# ML estimates (not simulated directly)

zinc antimonate [P42/mnm, no. 136], point defect Zn_{Sb}, in the growth limit that most favours this defect; ML-r2SCAN with HSE06 band edges (remark: further charges may be stable); defect formation energy E^f for a mid-gap Fermi level: 5.64 eV
TeHf3N4 [I4/mmm]; ML-DFT-PBEsol; electrical resistivity at 300 K: 29.4 uOhm cm